Machine-learning estimates, not calculations

ML-predicted r2SCAN+rVV10 predicts that Ti(0001) on BaO-ended BaSnO3(001) (cubic perovskite structure) (remark: this method failed a lab check: a work of adhesion's change between two substrates) has a W_sep of 1.58 J/m². ML-predicted r2SCAN+rVV10 gives the Ag (111)–B-ended MgB2 (0001) interface (remark: this method has passed no lab check, and failed one on pairs that react) a W_sep of 2.75 J/m². ML-predicted r2SCAN+rVV10 predicts that hexagonal Cr2AlC (0001)/cubic TiRu (111) has a W_sep of 4.73 J/m². ML-predicted r2SCAN+rVV10 predicts that the Mo (110)–WB (110) interface (remark: this method has passed no lab check, and failed one on pairs that react) has a W_sep of 4.61 J/m².